Predictions of a model fitted to DFT:

ML-r2SCAN+rVV10 run on AcHCl2 (space group No. 160) finished: hole effective mass m_p* = 3.10 mₑ
ML-r²SCAN run on TmTcP2HPbO9 (space group No. 12) finished: hole effective mass m_p* = 10.1 mₑ
ML-r²SCAN run on Ca2CuAlO4 (space group P21/c) finished: hole effective mass m_p* = 7.6 mₑ
ML-r2SCAN+rVV10 run on barium radium silver phosphide Ba24Ra16Ag5P25 (space group No. 82) finished: hole effective mass m_p* = 2.38 mₑ
ML-r²SCAN run on strontium nickel platinum oxide SrNi3Pt4O12 (space group No. 204) finished: hole effective mass m_p* = 2.68 mₑ
ML-r2SCAN+U run on Mo2Re6Dy8S21O7 (space group No. 12) finished: hole effective mass m_p* = 2.00 mₑ
ML-r²SCAN run on Sc3Sr3O5F5 (space group No. 225) finished: hole effective mass m_p* = 1.80 mₑ
ML-r²SCAN run on BaCa2La4In2O12 (space group Ccc2) finished: hole effective mass m_p* = 3.00 mₑ
ML-r²SCAN run on AlNaGe2O6 (space group No. 15) finished: hole effective mass m_p* = 3.9 mₑ
ML-r2SCAN+rVV10 run on indium scandium telluride InSc3Te6 (space group No. 11) finished: hole effective mass m_p* = 0.50 mₑ
ML-r2SCAN+U+rVV10 run on HgAgFe2TlMn3Cl16 (space group No. 62) finished: hole effective mass m_p* = 6.1 mₑ
ML-r2SCAN+rVV10 run on Na4K8I4Br2O3 (space group No. 99) finished: hole effective mass m_p* = 4.0 mₑ
ML-HSE06 with spin-orbit coupling where it matters, averaged at 300 K, over all directions run on Sn2Cd2AsP3 (space group No. 5) finished: average hole effective mass (HSE06) = 0.37 mₑ
an ML model of a calculation of effective masses (r2SCAN on HSE06+D3's structure, without spin-orbit coupling) run on In4Sb2S9 (space group P21/m) finished: average effective mass of holes = 1.85 mₑ
ML-r²SCAN run on lithium bismuth fluoride LiBiF4 (space group No. 141) finished: hole effective mass m_p* = 2.19 mₑ
ML-r2SCAN+rVV10 run on Sb2TeCl (space group No. 1) finished: hole effective mass m_p* = 0.48 mₑ